* NaBeN2H5F4 (Pna21): ML-DFT-r2SCAN minimum lattice thermal conductivity 1.33 W/(m K)
* CrMo2Se4S2 (Pc): ML-r²SCAN+rVV10 minimum lattice thermal conductivity 0.654 W/(m K)
* C4H5N3As (P-1): ML-r²SCAN+rVV10 minimum lattice thermal conductivity 0.773 W/(m K)
* BaCa8 (C2/m): ML-DFT-r2SCAN (remark: probably metallic, and in good metals electrons carry most of the heat) minimum lattice thermal conductivity 0.337 W/(m K)
* ScMgBe4 (Cmme): ML-DFT-r2SCAN (remark: probably metallic, and in good metals electrons carry most of the heat) minimum lattice thermal conductivity 2.12 W/(m K)
* Se4Pt2AgAu (R-3m): ML-DFT-r2SCAN minimum lattice thermal conductivity 0.437 W/(m K)
* AuZn5 (Cmmm): ML-DFT-r2SCAN (remark: probably metallic, and in good metals electrons carry most of the heat) minimum lattice thermal conductivity 0.627 W/(m K)
* Rh4PtPd5 (P4/mmm): ML-DFT-r2SCAN (remark: probably metallic, and in good metals electrons carry most of the heat) minimum lattice thermal conductivity 0.95 W/(m K)
* Rb2K2TeO5 (P42/mnm): ML-DFT-r2SCAN minimum lattice thermal conductivity 0.676 W/(m K)
* Pr5Tl3 (I4/m): ML-DFT-r2SCAN (remark: probably metallic, and in good metals electrons carry most of the heat) minimum lattice thermal conductivity 0.330 W/(m K)
* SbNiIn2 (C2/m): ML-DFT-r2SCAN (remark: probably metallic, and in good metals electrons carry most of the heat) minimum lattice thermal conductivity 0.530 W/(m K)
* LiPt3Cu (P3m1): ML-r²SCAN+rVV10 (remark: probably metallic, and in good metals electrons carry most of the heat) minimum lattice thermal conductivity 0.822 W/(m K)
* Mn2MgTa2O8 (C2/c): ML-r²SCAN+U minimum lattice thermal conductivity 1.21 W/(m K)
* Ba3Y2Cu2IrO10 (P4mm): ML-DFT-r2SCAN minimum lattice thermal conductivity 1.04 W/(m K)
* ZrPd5Se (P4/mmm): ML-DFT-r2SCAN (remark: probably metallic, and in good metals electrons carry most of the heat) minimum lattice thermal conductivity 0.735 W/(m K)
* CaCuMo2O8 (P-1): ML-DFT-r2SCAN minimum lattice thermal conductivity 1.04 W/(m K)
* SrCuSi2O7 (Cmm2): ML-r²SCAN+U minimum lattice thermal conductivity 1.22 W/(m K)
* MnGe2SeS3 (P1): ML-r²SCAN+rVV10 minimum lattice thermal conductivity 0.526 W/(m K)
* YHf3Ag4 (R-3m): ML-DFT-r2SCAN (remark: probably metallic, and in good metals electrons carry most of the heat) minimum lattice thermal conductivity 0.530 W/(m K)
* ErSO4Cl (C2/m): ML-DFT-r2SCAN minimum lattice thermal conductivity 0.92 W/(m K)
* AgScW2S8 (Cmmm): ML-DFT-r2SCAN minimum lattice thermal conductivity 0.503 W/(m K)
* MgZrZn2 (P4/mmm): ML-DFT-r2SCAN (remark: probably metallic, and in good metals electrons carry most of the heat) minimum lattice thermal conductivity 0.92 W/(m K)
* Eu5Ga2Te (I4/mcm): ML-DFT-r2SCAN (remark: probably metallic, and in good metals electrons carry most of the heat) minimum lattice thermal conductivity 0.341 W/(m K)
* BaLa2Hf3Al12 (P4/mmm): ML-DFT-r2SCAN (remark: probably metallic, and in good metals electrons carry most of the heat) minimum lattice thermal conductivity 0.810 W/(m K)
* LaY2CoPt2Sn3 (Amm2): ML-DFT-r2SCAN (remark: probably metallic, and in good metals electrons carry most of the heat) minimum lattice thermal conductivity 0.637 W/(m K)
* trimolybdenum phosphide (I-42m): ML-DFT-r2SCAN (remark: probably metallic, and in good metals electrons carry most of the heat) minimum lattice thermal conductivity 1.28 W/(m K)
* ZnSc4V5 (P4/mmm): ML-DFT-r2SCAN (remark: probably metallic, and in good metals electrons carry most of the heat) minimum lattice thermal conductivity 0.94 W/(m K)
* CuMnCrS4 (Imma): ML-DFT-r2SCAN (remark: probably metallic, and in good metals electrons carry most of the heat) minimum lattice thermal conductivity 1.05 W/(m K)
* CaInIrO6 (P-31c): ML-DFT-r2SCAN (remark: probably metallic, and in good metals electrons carry most of the heat) minimum lattice thermal conductivity 1.02 W/(m K)
* ZnZrN (P4/nmm): ML-DFT-r2SCAN (remark: probably metallic, and in good metals electrons carry most of the heat) minimum lattice thermal conductivity 1.27 W/(m K)
* FePd2O6 (Pmmn): ML-r²SCAN+U+rVV10 (remark: probably metallic, and in good metals electrons carry most of the heat) minimum lattice thermal conductivity 1.27 W/(m K)
* SrCrZn2In2 (P-3m1): ML-DFT-r2SCAN (remark: probably metallic, and in good metals electrons carry most of the heat) minimum lattice thermal conductivity 0.602 W/(m K)